ML-r2SCAN+D3 gives melt-quenched amorphous germanium-silicon-tellurium (26 at.% Ge, 15 at.% Si and 59 at.% Te) (remark: a learned potential made the glass) a formation energy of 0.06 eV/atom. ML-r2SCAN+D3 gives melt-quenched amorphous antimony-selenium-sulfur (27 at.% Sb, 18 at.% Se and 55 at.% S) (remark: a learned potential made the glass) a formation energy of -0.07 eV/atom. ML-r2SCAN gives melt-quenched amorphous Si<sub>18.6</sub>Ti<sub>16.5</sub>O<sub>53.8</sub>N<sub>11</sub> (remark: a learned potential made the glass) a formation energy of -2.58 eV/atom. ML-r2SCAN+D3 gives amorphous Si19Ga13Te68 (remark: a learned potential made the glass) a formation energy of -0.06 eV/atom.